Predictions of a model fitted to DFT for possibly hypothetical materials (not simulated directly):

ML-HSE06+SOC run on GaAs/HgxCd1−xS (x = 0.5) heterostructure, coherently strained to (001)-oriented InP (remark: this method failed a lab check) finished: valence band offset ΔEv (positive if lower in Hg0.5Cd0.5S) = 1.0 eV